Rough figures, taken from calculations and perturbed at random.

For reference, the approximate r²SCAN activation energy of diffusion for diffusion of the Ga_Ir-V_Ir complex in Ir is about 4.4 eV.
The short answer is that the approximate r²SCAN+rVV10 with HSE06 band edges electron barrier for Ag(001) on LiYF4(101) (scheelite structure) is about 3.88 eV.
Based on approximate r²SCAN+rVV10 with HSE06 band edges, the conduction offset (film less substrate) for AgInS2 (101)/NaO (10-10) is estimated at -1.6 eV.
At the approximate HSE06 level, the energy relative to the main interface site (in place of Si, in the second atomic layer of Si) for P in place of Ge or Si at the interface of Ge on Si(110) (1.59×10¹⁴ per cm²) is 0.0 eV.
The approximate r²SCAN (Ansatz, on a learned potential's structure, mesh ang: 32) value of the segregation energy per defect for the O-decorated Σ3(112) GB in Rh (interstitial position 2) is -0.48 eV.
Density functional theory with approximate r²SCAN (VASP, relaxed, k points: 4) puts the segregation energy from the bulk for a-Ti0.50Si0.50/Si contact sample 1 with interstitial C in the film (site 3, neighbors: 1 Ti, 3 Si) at -0.25 eV.
The approximate HSE06 binding energy (positive if they attract) (Mg_In(-1) + Zr_In(+1) → Mg_In–Zr_In(0)) for the Zr–Mg complex (Zr_In–Mg_In) in bixbyite In2O3 (Ia-3) is 0.35 eV.
The short answer is that the approximate r²SCAN+rVV10 work of separation for ZnAl2Se4 (100)/TiP2S6 (100) is 0.69 J/m².
With the approximate r²SCAN+rVV10 with HSE06 band edges functional, the electron barrier from the lower sheet into the upper for LaOCl/SiH bilayer works out to about 0.78 eV.
The approximate HSE06 energy relative to the main interface site (as an interstitial, in the interior of Si0.5Ge0.5) for the sodium interstitial defect at the interface formed by Si0.5Ge0.5 on the (111) face of silicon (1.95×10¹⁴ per cm²) (remark: the alloy is an ordered stand-in) is about 0.1 eV.
Evaluating the hole barrier from the first layer into the second for the junction between Zn0.0625Cd0.9375Se and Hg0.6875Cd0.3125Se, pseudomorphic on Zn0.0625Cd0.9375Se(001) with approximate HSE06 + SOC gives about -0.5 eV.
For H in Ir at 550 K, we find the approximate r²SCAN segregation energy at the deepest site to be -0.93 eV.
The approximate r²SCAN+rVV10 with HSE06 band edges number for the electron barrier of Ta (110) on top of Zr-terminated SrZrO3 (101) (orthorhombic perovskite type) is about 1.79 eV.
For the transition level below conduction band (0/-1) of the vacancy–N complex (V_O–N_O) in bixbyite Y2O3, approximate HSE06 yields about 1.34 eV.
For 1L SnS2 on a Pt (111) electrode, the unrelaxed work of separation expected from approximate r²SCAN+rVV10 is about 1.88 J/m².
The approximate r²SCAN+rVV10 with HSE06 band edges result for the hole barrier from the lower sheet into the upper of MgAl2S4/PtTeSe bilayer (remark: this method failed a lab check: barrier for holes) is about -0.12 eV.
